Compound; Symmetry; Functional; Refractive index at 589 nm (E ⊥ c)
silver beryllium tin sulfide Ag2BeSnS4; I-42m, tetragonal; ML-r2SCAN shifted to the HSE06 gap; 2.67
magnesium palladium fluoride MgPd2F6; P-31m, trigonal; ML-r2SCAN shifted to the HSE06 gap; 1.73
Ba2Ca2As2O; P42/n, tetragonal; ML-r2SCAN+rVV10 shifted to the HSE06 gap; 3.10
sodium strontium bismuth bromide NaSrBiBr6; P312, trigonal; ML-r2SCAN shifted to the HSE06 gap + spin-orbit coupling; 2.16
NaFe3Al6Ru6O21(BO3)3F; R3m, rhombohedral; ML-r2SCAN+U shifted to the HSE06 gap; 2.43
Cs3SiCr3O8; R-3m, rhombohedral; ML-r2SCAN+U shifted to the HSE06 gap; 1.95
intermetallic SrCaSn; P63mc, hexagonal; ML-r2SCAN shifted to the HSE06 gap; 4.40
calcium chloride CaCl2; P-3m1, trigonal; ML-r2SCAN shifted to the HSE06 gap + spin-orbit coupling; 1.69
RhPCl2; P3m1; ML-r2SCAN shifted to the HSE06 gap + spin-orbit coupling; 2.92
CsBiSnBr6; P312; ML-r2SCAN+rVV10 shifted to the HSE06 gap; 2.11
cesium vanadium molybdenum oxide Cs2VMo3O12; R-3m, rhombohedral; ML-r2SCAN+U shifted to the HSE06 gap; 2.28
calcium nickel palladium fluoride CaNiPdF6; P42nm, tetragonal; ML-r2SCAN shifted to the HSE06 gap; 1.57